These calculated values have been blurred a little, so none is exact.

According to approximate r2SCAN, the lowest obtained energy ΔE$_{min}$ at 4.26 Å defect spacing and charge 0, measured from the closest-pair configuration for a nearest-neighbor N$_{\mathrm{O}}$–Sb$_{\mathrm{Sn}}$ pair in tetragonal rutile SnO$_2$ equals 0.56 eV.
The approximate r2SCAN (VASP, relaxed, k points: 4) E$_{seg}$ relative to the bulk for S for Si in plane 2 (site 1, with 4 Si as neighbours) at a contact of amorphous Ti0.50Si0.50 on Si, sample 14 is -2.2 eV.
The approximate HSE06 functional places the migration barrier in all three dimensions for N migration by the interstitial mechanism in Ge (Fd-3m, diamond-cubic, charge +1) (remark: The final single points moved r2SCAN's barrier by -0.13 eV, so it depends on the k-points, or on which electronic state a run finds) at 1.0 eV.
Evaluating the segregation energy per defect for the Cu Σ5(100) twist GB containing a vacancy at the expanded site with approximate r2SCAN gives about -0.37 eV.
Approximate r2SCAN | Al$_{0.25}$Ga$_{0.75}$N on (0001) GaN with Sb substitution for N at the interface (2.85 x 10^14 cm^-2) | impurity segregation energy (interface minus bulk GaN) | about -0.02 eV
If approximate r2SCAN is used for a nearest-neighbor Mg$_{\mathrm{Al}}$–Zn$_{\mathrm{Al}}$ pair in wurtzite AlN (P6$_3$mc, No. 186), the resulting binding energy (energy cost of separating the pair) for Mg$_{\mathrm{Al}}^{-}$ + Zn$_{\mathrm{Al}}^{-}$ -> (Mg$_{\mathrm{Al}}$–Zn$_{\mathrm{Al}}$)$^{2-}$ is about -0.9 eV.
